ML estimates:

[ML-r2SCAN+rVV10] Ag(111) deposited on W5Si3(101) (remark: this method failed a lab check): work of separation = 2.50 J/m²
[ML-r2SCAN+rVV10] Li(110) deposited on Y2SiO5(−111) (remark: this method failed a lab check): work of separation = 1.11 J/m²
[ML-r2SCAN+rVV10] Pb(001) on Li-ended LiAlO2(101) (γ-LiAlO2 structure) (remark: this method failed a lab check): work of separation = 0.34 J/m²
[ML-r2SCAN+rVV10] Na(110) deposited on rutile-structured TiO2(101) (remark: this method failed a lab check): work of separation = 1.19 J/m²
[ML-r2SCAN+rVV10] CuPd(110) deposited on Ti2N(111) (remark: this method failed a lab check): work of separation = 3.32 J/m²
[ML-r2SCAN+rVV10] Pb(001) deposited on Pt2Si(101) (remark: this method failed a lab check): work of separation = 1.69 J/m²
[ML-r2SCAN+rVV10] TiN(001) on InTaO4(010) (wolframite structure) (remark: this method failed a lab check): work of separation = 1.58 J/m²
[ML-r2SCAN+rVV10] Pd(001) deposited on MgF2(110) (remark: this method failed a lab check): work of separation = 0.64 J/m²
[ML-r2SCAN+rVV10] Cu3Au(111) on Hf-ended SrHfO3(101) (orthorhombic perovskite structure) (remark: this method failed a lab check): work of separation = 1.21 J/m²
[ML-r2SCAN+rVV10] CuZn(110) deposited on LaScO3(010) (remark: this method failed a lab check): work of separation = 1.31 J/m²
[ML-r2SCAN+rVV10] La(111) on RuB2(110) (ruthenium diboride structure) (remark: this method failed a lab check): work of separation = 3.57 J/m²
[ML-r2SCAN+rVV10] K(110) deposited on C49-structured TiSi2(111) (remark: this method failed a lab check): work of separation = 1.01 J/m²
[ML-r2SCAN+rVV10] Rh(111) deposited on Ta3N5(011) (remark: this method failed a lab check): work of separation = 2.15 J/m²
[ML-r2SCAN+rVV10] Mg(0001) deposited on WO3(010) (remark: this method failed a lab check): work of separation = 2.16 J/m²
[ML-r2SCAN+rVV10] Mo(110) deposited on VB(101) (remark: this method failed a lab check): work of separation = 5.02 J/m²
[ML-r2SCAN+rVV10] La(001) deposited on ReO3(110) (remark: this method failed a lab check): work of separation = 4.42 J/m²
[ML-r2SCAN+rVV10] NiAl(110) deposited on BeO(10−10) (remark: this method failed a lab check): work of separation = 0.61 J/m²
[ML-r2SCAN+rVV10] Al(001) deposited on NaF(001) (remark: this method failed a lab check): work of separation = 0.28 J/m²
[ML-r2SCAN+rVV10] V(110) on VB(111) (CrB structure) (remark: this method failed a lab check): work of separation = 5.63 J/m²
[ML-r2SCAN+rVV10] Na(110) deposited on MoN(10−10) (remark: this method failed a lab check): work of separation = 1.27 J/m²
[ML-r2SCAN+rVV10] Nb(110) deposited on β-gallia-structured Ga2O3(010) (remark: this method failed a lab check): work of separation = 3.28 J/m²
[ML-r2SCAN+rVV10] CuAu(101) deposited on CeO2(111) (remark: this method failed a lab check): work of separation = 1.03 J/m²
[ML-r2SCAN+rVV10] CuZn(110) deposited on NbO(110) (remark: this method failed a lab check): work of separation = 2.56 J/m²
[ML-r2SCAN+rVV10] Ga(010) deposited on Ta2C(01−11) (remark: this method failed a lab check): work of separation = 2.70 J/m²
[ML-r2SCAN+rVV10] In(101) deposited on AlF3(10−10) (remark: this method failed a lab check): work of separation = 0.19 J/m²
[ML-r2SCAN+rVV10] Pd(001) on C-ended MoC(0001) (tungsten carbide structure) (remark: this method failed a lab check): work of separation = 5.08 J/m²
[ML-r2SCAN+rVV10] CuZn(110) deposited on baddeleyite-structured ZrO2(−111) (remark: this method failed a lab check): work of separation = 0.86 J/m²
[ML-r2SCAN+rVV10] Pb(001) on Zr-ended SrZrO3(010) (orthorhombic perovskite structure) (remark: this method failed a lab check): work of separation = 0.53 J/m²
[ML-r2SCAN+rVV10] Ca(001) deposited on V-terminated V3Si(001) (remark: this method failed a lab check): work of separation = 1.94 J/m²
[ML-r2SCAN+rVV10] Ta(110) on SnO2-ended BaSnO3(001) (cubic perovskite structure) (remark: this method failed a lab check): work of separation = 3.38 J/m²
[ML-r2SCAN+rVV10] Au(111) deposited on rutile-structured GeO2(100) (remark: this method failed a lab check): work of separation = 0.44 J/m²
[ML-r2SCAN+rVV10] Ti(0001) deposited on ZrSiO4(101) (remark: this method failed a lab check): work of separation = 2.37 J/m²